Surrogate-model predictions

{"compound": "Im-3 IrSb₃(110) on top of P-3m1 CaZn₂P₂(10-11)", "method": "ML-r2SCAN+rVV10", "work of separation W_sep [J/m²]": 1.1}
{"compound": "Pm-3m YB₆(110) on top of I-4 Zr₃Te(110)", "method": "ML-r2SCAN+rVV10", "work of separation W_sep [J/m²]": 4.84}
{"compound": "Pm-3m YPt₃(111) on top of Pna2₁ CdP₂(110)", "method": "ML-r2SCAN+rVV10", "remark": "this method failed a lab check: work of separation", "work of separation W_sep [J/m²]": 1.89}
{"compound": "Fm-3m Ag(110) on top of I4/mmm Sr₂ZnN₂(110)", "method": "ML-r2SCAN+rVV10", "remark": "this method failed a lab check: work of separation", "work of separation W_sep [J/m²]": 1.1}